Estimates from a network trained on simulations.

amorphous SiO2/HfO2 with an oxide layer of 75% Cs and 25% Ac; ML-r2SCAN (remark: a learned potential made the glass; this method failed a lab check; the HfO2 is largely crystalline); ΔV_T: -1.855 V
Cs6Rb4Ti5Se15 (P-3); ML-r2SCAN; G-modulus: 7.4 GPa
indium phosphide/Zn₀.₁₈₇₅Mg₀.₈₁₂₅S₀.₅₆₂₅Te₀.₄₃₇₅ heterostructure (substrate: InP(110)); ML-HSE06+SOC (remark: this method failed a lab check); VBO (InP − Zn₀.₁₈₇₅Mg₀.₈₁₂₅S₀.₅₆₂₅Te₀.₄₃₇₅): 0.45 eV
MnOs on amorphous alumina; ML-r2SCAN (remark: a learned potential made the glass); unrelaxed work of separation: 1.90 J/m²
Cs₅Rb₃Cl₈ (R3̄m); ML-r2SCAN+rVV10; hole effective mass m_h*: 3.6 m_e
Fd-3m Ge(111) on P21/c Ca3WO6(001); ML-r2SCAN+rVV10 with HSE06 band edges; VBO (Ge − Ca₃WO₆): 3.84 eV
WC-type molybdenum phosphide (101̄0)/monoclinic scandium disilicate (110) interface; ML-r2SCAN+rVV10 with HSE06 band edges (remark: this method failed a lab check); electron injection barrier: 2.31 eV
GeIrTe (P2₁), bromine at the tellurium position; ML-HSE06 (remark: further charges may be stable); (0/+) CTL above the VBM: 0.71 eV
FeIr2Pt (C2/m); ML-r2SCAN; ρ(300 K): 18.6 micro-ohm cm
Zr2Si on AlGaN2(000-1); ML-r2SCAN with HSE06 band edges (remark: this method failed a lab check); electron injection barrier: 1.62 eV
amorphous hafnium silicon oxynitride (Si/(Hf+Si) = 0.35, N/(N+O) = 0.08); ML-r2SCAN with HSE06's shift (remark: a learned potential made the glass; this method failed a lab check); estimated optical band gap E_g from the Tauc plot: 4.92 eV
a-Ga₀.₄Sb₀.₂₃Se₀.₂₄S₀.₁₃; ML-HSE06 (remark: a learned potential made the glass); estimated bandgap energy with band tails omitted: 1.85 eV